Estimates, from a fitted model

# ML-estimated average volume per atom [Å^3]; ML-estimated enthalpy of formation ΔH_f [eV/atom]; ML-estimated tensile modulus [GPa]; ML-estimated bulk modulus [GPa]; ML-estimated melting temperature [K]
SnH6C3I3PS [P-1], 20.2 -0.13 13.2 9.5 494
LiB6S4I6O8, 22.4 -1.4 22.5 16.0 670
GaH4C6O2YCl4, 17.00 -0.8 17.2 12.7 582
K5Pr4Ge4O16F, 15.74 -2.7 91 80 1693
La20.5Ti0.5Mn8Sn7C12, 23.6 -0.55 90 67 1534
AgSbF4 [P2_1/c], 15.41 -2.0 29.7 29.7 564
ZnIn6Si2O9, 15.91 -1.9 90 82 1293
Co3As2H26S8N10 [C2/c], 11.20 -0.26 25.7 20.0 535